Values estimated by a neural network for known or invented materials (not first-principles results)

At the ML-DFT-r2SCAN level, the (100) surface plane of Sr3Ag8Al3 (space group Pm-3m, #221) shows a γ_surf of 0.82 J/m2.

According to ML-DFT-r2SCAN, the (010) surface of AgAuGe3 (space group C2/m) has a γ_surf of 0.66 J/m2.

At the ML-DFT-r2SCAN level, the (010) surface plane of NiLaNb2S3N3 (space group Pm, #6) shows a γ_surf of 1.03 J/m2.

According to ML-DFT-r2SCAN, the (010) surface of CsRbCa2HfNb2O10 (space group Pmc21) has a γ_surf of 0.25 J/m2.

At the ML-DFT-r2SCAN level, the (210) surface plane of Ba4PbCu3O9 (space group Pm-3n, #223) shows a γ_surf of 0.93 J/m2.

At the ML-DFT-r2SCAN level, the (20-1) surface plane of Na3Y2AcS6 (space group C2/m, #12) shows a γ_surf of 0.51 J/m2.

According to ML-DFT-r2SCAN, the (10-10) surface plane of Ac2Zr3O9 (space group P-3m1, #164) has a γ_surf of 1.26 J/m2.

According to ML-DFT-r2SCAN, the (111) surface of C3H8N10O (space group P-1) has a γ_surf of 0.14 J/m2.